These calculated values have been blurred a little, so none is exact

Within approximate DFT-HSE06, V_O–Sr_Hf in baddeleyite-type hafnium oxide is found to have an Eb ((Sr_Hf-V_O) (q = 0) formed from Sr_Hf (q = -2) + V_O (q = +2), isolated defects minus complex) of 2.27 eV.

Within approximate DFT-HSE06, S on O's site next to a vacancy of Ga in β-Ga2O3 (space group C2/m) (remark: S_O–v_Ga can rearrange into a lower defect; v_Ga can rearrange into a lower defect) is found to have an Eb (Fermi level at the conduction band minimum, isolated defects minus complex) of 0.99 eV.

Within approximate DFT-HSE06, Y_Zr–Sr_Hf in ordered Hf0.5Zr0.5O2 (space group Pc, monoclinic) (long-range-ordered alloy) is found to have an Eb ((Sr_Hf-Y_Zr) (q = -1) formed from Sr_Hf (q = 0) + Y_Zr (q = -1), isolated defects minus complex) of -0.3 eV.

Ga on Al's site next to Mg on Al's site in wurtzite AlN (space group P63mc) was studied in approximate DFT-HSE06, where its Eb ((Ga_Al-Mg_Al) (q = 0) formed from Ga_Al (q = 0) + Mg_Al (q = 0), isolated defects minus complex) equals 0.2 eV.

H_i–V_Ca in fluorite calcium fluoride was studied in approximate DFT-HSE06 (remark: v_Ca–H_i(-3) may not be converged), where its Eb ((V_Ca-H_i) (q = -3) formed from V_Ca (q = -2) + H_i (q = -1), isolated defects minus complex) equals -0.67 eV.

O_i–Ti_Si in 4H-silicon carbide was studied in approximate DFT-HSE06, where its Eb ((Ti_Si-O_i) (q = -2) formed from Ti_Si (q = 0) + O_i (q = -2), isolated defects minus complex) equals 0.8 eV.

Au on Si's site next to Sb on Si's site in diamond cubic Si (space group Fd-3m) was studied in approximate DFT-HSE06, where its Eb ((Au_Si-Sb_Si) (q = 0) formed from Au_Si (q = -1) + Sb_Si (q = +1), isolated defects minus complex) equals 1.18 eV.

Within approximate DFT-HSE06, H_i–H_i in bromellite (beryllium oxide) is found to have an Eb ((H_i-H_i) (q = 0) formed from H_i (q = -1) + H_i (q = +1), isolated defects minus complex) of 3.05 eV.

Within approximate DFT-HSE06, Zr_Al–N_O in alpha-alumina is found to have an Eb ((N_O-Zr_Al) (q = 0) formed from N_O (q = -1) + Zr_Al (q = +1), isolated defects minus complex) of 1.1 eV.

V_As–Ga_As in gallium arsenide was studied in approximate DFT-HSE06 (remark: Ga_As–v_As(-3) can rearrange into a lower defect; Ga_As–v_As can rearrange into a lower defect; v_As can rearrange into a lower defect), where its Eb (Fermi level at the conduction band minimum, isolated defects minus complex) equals 0.04 eV.

Within approximate DFT-HSE06, C on B's site next to C on B's site in h-BN (space group P63/mmc) is found to have an Eb ((C_B-C_B) (q = +1) formed from C_B (q = 0) + C_B (q = +1), isolated defects minus complex) of 0.22 eV.

Within approximate DFT-HSE06, Zn_Sn–Nb_Sn in tetragonal rutile tin dioxide is found to have an Eb ((Nb_Sn-Zn_Sn) (q = +1) formed from Nb_Sn (q = +1) + Zn_Sn (q = 0), isolated defects minus complex) of 0.53 eV.

Al on Si's site next to a vacancy of O in Si2N2O (space group Cmc21) was studied in approximate DFT-HSE06, where its Eb (neutral defects, isolated defects minus complex) equals 1.77 eV.

Be on Ga's site next to Be on Ga's site in wurtzite GaN (space group P63mc) was studied in approximate DFT-HSE06, where its Eb (Fermi level at the conduction band minimum, isolated defects minus complex) equals 0.01 eV.

V_O–Si_Hf in zircon-type hafnium silicate was studied in approximate DFT-HSE06, where its Eb (Fermi level in the middle of the gap, isolated defects minus complex) equals 0.61 eV.

C on Si's site next to interstitial O in beta-Si3N4 (space group P63/m) was studied in approximate DFT-HSE06 (remark: C_Si–O_i(-4) can rearrange into a lower defect; some electrons of C_Si–O_i(-4) may be the host's own; C_Si–O_i(-4) may not be converged; C_Si–O_i can rearrange into a lower defect; the host may rearrange around O_i(-2)), where its Eb ((C_Si-O_i) (q = -4) formed from C_Si (q = -2) + O_i (q = -2), isolated defects minus complex) equals -0.67 eV.

Ge_La–Al_La in hexagonal lanthanum oxide was studied in approximate DFT-HSE06, where its Eb ((Al_La-Ge_La) (q = +1) formed from Al_La (q = 0) + Ge_La (q = +1), isolated defects minus complex) equals -0.09 eV.

N_O–N_O in zinc oxide was studied in approximate DFT-HSE06 (remark: the host may rearrange around N_O–N_O(+3); the host may rearrange around N_O(+3)), where its Eb (Fermi level at the valence band maximum, isolated defects minus complex) equals 2.16 eV.

Within approximate DFT-HSE06, Si_In–Mg_In in c-indium oxide (remark: the host may rearrange around Mg_In–Si_In(+2); the host may rearrange around Mg_In(+1)) is found to have an Eb ((Mg_In-Si_In) (q = +2) formed from Mg_In (q = +1) + Si_In (q = +1), isolated defects minus complex) of 0.7 eV.

Ta_Zr–Cl_O in monoclinic zirconia (space group P2_1/c, monoclinic) was studied in approximate DFT-HSE06, where its Eb ((Cl_O-Ta_Zr) (q = 0) formed from Cl_O (q = 0) + Ta_Zr (q = 0), isolated defects minus complex) equals 0.28 eV.

V_Ga–Cd_Ga in gallium phosphide was studied in approximate DFT-HSE06 (remark: Cd_Ga–v_Ga can rearrange into a lower defect; v_Ga can rearrange into a lower defect), where its Eb ((Cd_Ga-V_Ga) (q = -2) formed from Cd_Ga (q = -1) + V_Ga (q = -1), isolated defects minus complex) equals 0.42 eV.

H_i–Si_In in CuAu-I ordered In0.5Ga0.5As (space group P-4m2, tetragonal) (long-range-ordered alloy) was studied in approximate DFT-HSE06, where its Eb (Fermi level in the middle of the gap, isolated defects minus complex) equals -0.61 eV.

Within approximate DFT-HSE06, P_Se–Nb_W in 2H-tungsten diselenide is found to have an Eb ((Nb_W-P_Se) (q = -1) formed from Nb_W (q = -1) + P_Se (q = 0), isolated defects minus complex) of 0.1 eV.

Within approximate DFT-HSE06, V_O–F_O in cubic scandium oxide (space group Ia-3, cubic) is found to have an Eb (Fermi level at the host's own trapped hole's level, isolated defects minus complex) of -0.23 eV.